Predictions of a model fitted to DFT for possibly hypothetical materials

According to ML-r2SCAN, Bi6Al3K3Se4 (space group I-43d) has a glass limit of κ_lat of 0.288 W m⁻¹ K⁻¹.
According to ML-r2SCAN+rVV10 shifted to the HSE06 gap, Sn2Cs2BrCl5 (space group Amm2) has an energy at which direct absorption first reaches 10 per micrometre of 2.65 eV.
At the ML-PBEsol level, Hf2CuSi4 (space group Cmcm) shows an E of 246 GPa.
According to ML-r2SCAN, CsCd(NO2)3 (space group R3) has a band strength A of the most intense IR absorption of 1937 km/mol.
At the ML-r2SCAN level, Y3PdIn2Al3 (space group P-62m) shows a second-order elastic constant C12 of 45 GPa.
At the ML-r2SCAN level, Ga2Pd7La3 (space group I4/mmm) shows a hyperbolic bandwidth of 0.000 eV.
According to ML-r2SCAN, In2CuPt4Ni (space group P4/mmm) has a predicted fundamental gap including spin–orbit effects of 0.00 eV.
According to ML-r2SCAN, Au2Pt3Pd6Ag3 (space group Pbcn) has a root mean square (RMS) electron velocity on the Fermi surface of 3.79 ×10⁵ m/s.
According to ML-r2SCAN+rVV10, Ti2PTe2 (space group R-3m) has a speed of sound (transverse waves) of 2.23 km s⁻¹.
According to ML-r2SCAN+U, Mn4ZnO8 (space group P1) has a magnetization of 0.235 T.
According to ML-r2SCAN shifted to the HSE06 gap, RaUTe2O8 (space group C2/m) has a 589 nm refractive index of 1.96.
According to ML-r2SCAN, Y3Mn2Ga3Si2Pd2 (space group Cm) has a lowest Drude plasma frequency of 1.45 eV.